Task: estimate the ML-r2SCAN+rVV10 with HSE06 band edges result for P-site Si in Al₈B₄As₃P₉ (P2₁) (remark: further charges may be stable).
Answer: acceptor level (0/-1) above Ev 0.33 eV

Q: What does ML-HSE06 give for antisite Mg on the Ca sublattice in Mg₈CaSr₃As₈ (P2₁2₁2₁) (remark: further charges may be stable)?
A: The acceptor level (0/-1) above Ev is 1.99 eV.

Task: estimate the ML-HSE06 result for B-site Si in Ba₂CaB₂O₆ (C2/m) (remark: further charges may be stable).
Answer: acceptor level (0/-1) above Ev 3.91 eV

Q: What does ML-r2SCAN with HSE06 band edges give for As-site N in Zn₂Sr₂As₃ (C2/m) (remark: further charges may be stable)?
A: The acceptor level (0/-1) above Ev is 0.47 eV.

Q: What does ML-DD-RSH-CAM give for a missing Mn atom in Fe₄Ga₆MnTe₄Se₁₅ (Pmm2) (remark: further charges may be stable)?
A: The acceptor level (0/-1) above Ev is 0.65 eV.

Q: What does ML-HSE06 give for S-site Br in Pd₂BaS₄ (P2₁/m) (remark: further charges may be stable)?
A: The acceptor level (0/-1) above Ev is 1.31 eV.

Q: What does ML-DD-RSH-CAM give for Mg-site Li in MgCaGe (Pnma) (remark: further charges may be stable)?
A: The acceptor level (0/-1) above Ev is 0.00 eV.

Q: What does ML-HSE06 give for O vacancy in NaMgScWO6 (P21) (remark: further charges may be stable)?
A: The acceptor level (0/-1) above Ev is 4.57 eV.

Task: estimate the ML-r2SCAN with HSE06 band edges result for Si-site Sn in SiB₃ (Imma) (remark: further charges may be stable).
Answer: acceptor level (0/-1) above Ev 2.04 eV

Q: What does ML-HSE06 give for a missing Cu atom in CaCu₂GeSeTe₃ (Cm) (remark: further charges may be stable)?
A: The acceptor level (0/-1) above Ev is 0.05 eV.

Task: estimate the ML-HSE06 result for N-site B in Al₃O₃N (R3̄m) (remark: further charges may be stable).
Answer: acceptor level (0/-1) above Ev 3.92 eV

Q: What does ML-r2SCAN with HSE06 band edges give for an O interstitial in In₂RaO₄ (P2₁/m) (remark: further charges may be stable)?
A: The acceptor level (0/-1) above Ev is 2.26 eV.

Task: estimate the ML-r2SCAN with HSE06 band edges result for O-site N in GaIn₃O₆ (R3̄) (remark: further charges may be stable).
Answer: acceptor level (0/-1) above Ev 1.99 eV

Task: estimate the ML-DD-RSH-CAM result for La-site Mg in YLa₃O₆ (R3̄) (remark: further charges may be stable).
Answer: acceptor level (0/-1) above Ev 2.16 eV

Q: What does ML-r2SCAN with HSE06 band edges give for a H interstitial in Rb₂PtC₄N₄ (Imma) (remark: further charges may be stable)?
A: The acceptor level (0/-1) above Ev is 2.95 eV.

Task: estimate the ML-r2SCAN with HSE06 band edges result for a missing S atom in Al₄MgAs₄S (R3m) (remark: further charges may be stable).
Answer: acceptor level (0/-1) above Ev 2.00 eV